Q: What does ML-RPBE give for the (10-11) surface of Hf6Tl2Ga6C9 in P63/mmc?
A: The RPBE ΔE_ads(*O) is -1.0 eV.